Estimates, from a fitted model

ML-estimated heat of formation [eV/atom]:
Mo$_{2}$Pt$_{3}$ = -0.29
SnBr$_{3}$ = -0.82
NbAl$_{1.66}$Cu$_{0.34}$ = -0.44
CaCu (space group P21/c) = -0.10
Sb$_{2}$P$_{4}$O$_{15}$ = -2.14
NI$_{3}$ = 0.35
CaGd2O4 (space group Pnma) = -3.63
NdLi$_{2}$ = -0.02
LiAs$_{3}$I$_{10}$ = -0.29
Sb$_{4}$S$_{5}$Br$_{2}$ = -0.40
TbLiO$_{4}$ (space group I4$_{1}$/a) = -2.28
In$_{2}$TeSe$_{2}$ = -0.56
LiMgF$_{3}$ = -3.63
Co3Sc = -0.27
Al2B3Te3F9 = -2.53
CuPtCl$_{6}$ = -0.60
CdBi$_{2}$ = 0.00
Li$_{3}$LaCl$_{6}$ = -2.37
Cs5Te3 = -1.17
Sc$_{2.96}$Hf$_{0.04}$Fe$_{5}$O$_{12}$ = -2.54
Cs$_{2}$NaPrCl$_{6}$ = -2.49
NbAl$_{1.38}$Cu$_{0.62}$ = -0.43
Ca$_{3}$P$_{2}$ = -1.28
EuBr2 = -2.38
W$_{4}$N$_{3}$ (space group Imm2) = -0.29
DyFeGe$_{2}$S$_{5}$ = -0.96
Ge$_{2}$S$_{3}$ (space group P2$_{1}$/m) = -0.42
RuO = -0.73
Zr$_{2}$CuF$_{10}$ = -3.48
K2Na3GdBr8 = -1.98
CaFePO = -1.80
Lu$_{2}$Se$_{3}$ = -2.02